Estimates, from a fitted model

For each compound: ML-estimated bandgap [eV]; ML-estimated volume per atom [Å³]; ML-estimated ΔH_f [eV/atom]
Co₇O₅F₁₁ is 2.2 11.15 -1.78
SrCeAgTe₃ is 1.4 31.8 -1.40
TlPS₂ is 2.4 25.1 -0.33
ZnS₀.₈₆Se₀.₁₄ is 3.3 20.1 -1.03
H₂N₄NiSi₂ is 3.5 10.06 -0.74
AgAlSiSeS₃ is 3.4 22.0 -0.85
Cu₂NiTeSeO₇ is 2.5 12.93 -1.02
K₂NaNdCl₆ is 6.1 29.2 -2.41